Estimated by a model fitted to DFT

We ran ML-estimated r²SCAN+rVV10 on the Ag(111) (Fm$\bar{3}$m)/ScS(100) (Fm$\bar{3}$m) interface and found that its work per unit area to separate the interface into two free surfaces is 1.11 J m-2.
We ran ML-estimated r²SCAN+rVV10 on the La(0001) (P6$_{3}$/mmc)/Co(100) (Fm$\bar{3}$m) interface and found that its work per unit area to separate the interface into two free surfaces is 3.39 J m-2.
We ran ML-estimated r²SCAN+rVV10 on the ZrSiS(001) (P4/nmm)/CsCuO(110) (Cmcm) interface (remark: this method failed a lab check: work of separation) and found that its work per unit area to separate the interface into two free surfaces is 0.35 J m-2.
We ran ML-estimated r²SCAN+rVV10 on the Dy(10$\bar{1}$0) (P6$_{3}$/mmc)/CoSi$_{2}$(110) (Fm$\bar{3}$m) interface and found that its work per unit area to separate the interface into two free surfaces is 3.85 J m-2.
We ran ML-estimated r²SCAN+rVV10 on Rh(111) on LaInO3(001) (orthorhombic perovskite structure) (remark: this method failed a lab check: a work of adhesion's change between two substrates) and found that its reversible work per unit area to separate the interface into two free surfaces is 1.94 J m-2.
We ran ML-estimated r²SCAN+rVV10 on the B$_{13}$C$_{2}$(0001) (R$\bar{3}$m)/C(0001) (P6$_{3}$/mmc) interface and found that its work per unit area to separate the interface into two free surfaces is 0.87 J m-2.
When Pnma LaLuO3(001) on Pnma SrSnO3(001) is calculated with ML-estimated r²SCAN+rVV10, the work per unit area to separate the interface into two free surfaces is 2.92 J m-2.
When P63/mmc Co(0001) on Cmce Ga(100) is calculated with ML-estimated r²SCAN+rVV10, the work per unit area to separate the interface into two free surfaces is 3.24 J m-2.